Estimates for ideal, clean interfaces

Formula & Theory & Remark & Ideal work of separation [J/m²] \\
\hline
film of AlGaN$_{2}$(010) [wurtzite (10-10)] on cesium azide (110) & ML-estimated r²SCAN+rVV10 & - & 0.2 \\
film of SrTl(100) on calcium zirconate (010) & ML-estimated r²SCAN+rVV10 & this method failed a lab check: work of separation & 1.6 \\
film of nickel germanide (101) on zirconium monogermanide (001) & ML-estimated r²SCAN+rVV10 & - & 2.7 \\
film of thorium mononitride (111) on YCuS$_{2}$(100) & ML-estimated r²SCAN+rVV10 & this method failed a lab check: work of separation & 1.6 \\
film of BaMg$_{2}$Bi$_{2}$(10-11) on Sr$_{4}$As$_{2}$O(001) & ML-estimated r²SCAN+rVV10 & - & 0.9 \\
film of copper(II) sulfide (0001) on Co$_{2}$AlSi$_{2}$(11-20) & ML-estimated r²SCAN+rVV10 & - & 1.7 \\
film of LiGa(110) on LaNi$_{2}$(111) & ML-estimated r²SCAN+rVV10 & - & 2 \\
film of ScNi$_{2}$(100) on barium orthoplumbate (001) & ML-estimated r²SCAN+rVV10 & this method failed a lab check: work of separation & 2.6 \\
film of Zr$_{2}$Se(010) on ZrNi$_{3}$(10-11) & ML-estimated r²SCAN+rVV10 & - & 4.1 \\
film of monoclinic molybdenum dioxide (100) on scandium trialuminide (111) & ML-estimated r²SCAN+rVV10 & - & 2.3 \\
film of SRO(100) on indium monotelluride (111) & ML-estimated r²SCAN+rVV10 & - & 1.5 \\
film of cubic tantalum nitride (100) on tantalum triselenide (10-2) & ML-estimated r²SCAN+rVV10 & - & 1.4 \\
I-42m Cu2CdSnTe4(001) on Cmce P(010) & ML-estimated r²SCAN+rVV10 & - & 0.3 \\
sodium fluoride (001) covered by potassium(110) & ML-estimated r²SCAN+rVV10 & this method failed a lab check: a work of adhesion's change between two substrates & 0.2 \\
polar orthorhombic hafnia-type zirconia(210) covered by lead(001) & ML-estimated r²SCAN+rVV10 & this method failed a lab check: a work of adhesion's change between two substrates & 0.5 \\
Pm-3m ScAl3(110) on Pm-3m NdB6(111) & ML-estimated r²SCAN+rVV10 & - & 1.8 \\
I4/mmm NbPd3(001) on Pna21 ZnCl2(100) & ML-estimated r²SCAN+rVV10 & this method failed a lab check: work of separation & 1.5 \\
yttrium disilicate (110) covered by strontium(111) & ML-estimated r²SCAN+rVV10 & this method failed a lab check: a work of adhesion's change between two substrates & 0.8 \\
film of LaNi$_{2}$(110) on potassium fluoride (100) & ML-estimated r²SCAN+rVV10 & this method failed a lab check: work of separation & 0.5 \\
film of Mo$_{3}$Al$_{2}$C(100) on ZrIr$_{3}$(111) & ML-estimated r²SCAN+rVV10 & - & 4.7 \\
film of Ta$_{2}$Ni(211) on RbLaO$_{2}$(10-14) & ML-estimated r²SCAN+rVV10 & this method failed a lab check: work of separation & 1.4 \\
film of Li$_{2}$AgSb(110) on terbium arsenate (100) & ML-estimated r²SCAN+rVV10 & - & 1.1 \\
film of iridium(110) on rhodium silicide (110) & ML-estimated r²SCAN+rVV10 & - & 4.6 \\
film of niobium phosphide (001) on magnesium antimonide (0001) & ML-estimated r²SCAN+rVV10 & this method failed a lab check: work of separation & 2.5 \\
polar orthorhombic hafnia-type zirconia(210) covered by osmium(0001) & ML-estimated r²SCAN+rVV10 & this method failed a lab check: a work of adhesion's change between two substrates & 1.9 \\
film of copper tantalum selenide (100) on Cs$_{2}$Se$_{3}$(010) & ML-estimated r²SCAN+rVV10 & - & 0.7 \\
zinc fluoride (110) covered by copper(001) & ML-estimated r²SCAN+rVV10 & this method failed a lab check: a work of adhesion's change between two substrates & 0.7 \\
I4/mmm MoSi2(110) on P4/mmm CoPt(101) & ML-estimated r²SCAN+rVV10 & - & 4.2 \\
rhenium diboride (10−10) covered by palladium(111) & ML-estimated r²SCAN+rVV10 & this method has passed no lab check, and failed one on pairs that react & 4.6 \\
Pb-ended lead titanate (100) covered by Pt$_{3}$Sn(111) & ML-estimated r²SCAN+rVV10 & this method failed a lab check: a work of adhesion's change between two substrates & 0.8 \\
film of LaCuO$_{3}$(10-14) on cubic cadmium selenide (110) & ML-estimated r²SCAN+rVV10 & this method failed a lab check: work of separation & 0.8 \\
film of TiRu(111) on TiRe(111) & ML-estimated r²SCAN+rVV10 & - & 7.2 \\